# Values estimated by a neural network for real and hypothetical materials (not first-principles results)

Q: What does ML-r²SCAN give for RbNaHgF$_4$ (Pnna, #52)?
A: The hole mass is 3.5 m₀.

Task: estimate the ML-r²SCAN result for Er2Al3N5 (Cmc21).
Answer: average lattice thermal conductivity κ$_L$ at room temperature without isotope scattering (Boltzmann transport equation, r2SCAN) 13.3 W/m-K

Q: What does ML-r2SCAN+rVV10 give for iridium(III) oxide (Ir$_2$O$_3$) (R$\bar{3}$, #148)?
A: The average lattice thermal conductivity κ$_L$ at room temperature without isotope scattering (Boltzmann transport equation, r2SCAN) is 47 W/m-K.

Task: estimate the ML-r2SCAN with hybrid band edges result for amorphous Er0.5Mg0.5O0.91N0.23 on monolayer WSe2 (remark: a learned potential made the glass; this method failed a lab check; 4f levels left out).
Answer: electron tunneling barrier 2.23 eV